Calculated results with some random noise added

* monoclinic ZrO2, La hopping between interstitial positions, triply positive: approximate DFT-HSE06 migration barrier (along [1 -1 0]) 1.24 eV
* zincblende GaAs, Pd hopping between interstitial positions, net charge 0: approximate DFT-HSE06 migration barrier (in all three dimensions) 0.03 eV
* diamond-cubic Si, vacancy-assisted diffusion of substitutional Ga on Si sites, singly negative, unpaired electrons: 2: approximate DFT-r2SCAN migration barrier (in all three dimensions) 1.07 eV
* Co [P63/mmc], F migration by the interstitial mechanism, hcp: approximate DFT-r2SCAN migration barrier (in all three dimensions) 0.41 eV